Task: estimate the ML-r²SCAN result for triclinic Ba5Ca2O9 (No. 2).
Answer: electronic part of the relative permittivity (εel) 3.76

Task: estimate the ML-r²SCAN result for monoclinic As2BaO8Sn (No. 12).
Answer: electronic dielectric permittivity εel (r2SCAN meta-GGA) 3.03

Task: estimate the ML-HSE06 result for laurionite (lead hydroxychloride).
Answer: electronic part of the relative permittivity (εel) 4.14

Q: What does ML-HSE06 give for hexagonal BaNaSb (No. 194)?
A: The electronic part of the relative permittivity (εel) is 8.4.

Task: estimate the ML-HSE06 result for orthorhombic B2CsO6Ta (No. 31).
Answer: electronic part of the relative permittivity (εel) 3.03

Q: What does ML-HSE06 give for ZrIn13Sn2I3Cl16 (P21)?
A: The electronic part of the relative permittivity (εel) is 5.66.

Task: estimate the ML-HSE06 result for triclinic Cl3N19O13RuSi27 (No. 2).
Answer: electronic part of the relative permittivity (εel) 3.59

Q: What does ML-r²SCANh give for CaTi4Al2O11 (P3m1)?
A: The electronic part of the relative permittivity (εel) is 4.98.

Task: estimate the ML-r²SCAN result for trigonal O18Ra4Sr2TiZr5 (No. 164).
Answer: electronic part of the relative permittivity (εel) 4.73

Q: What does ML-r²SCAN give for orthorhombic CdTa2O6 (cadmium metatantalate) (No. 31)?
A: The electronic part of the relative permittivity (εel) is 5.22.

Task: estimate the ML-HSE06 result for monoclinic Ba3Ca2O6Sr (No. 12).
Answer: electronic part of the relative permittivity (εel) 3.58

Task: estimate the ML-r²SCAN result for monoclinic Cd10Hg5S3Se8Te4 (No. 15).
Answer: electronic dielectric permittivity εel (r2SCAN meta-GGA) 8.4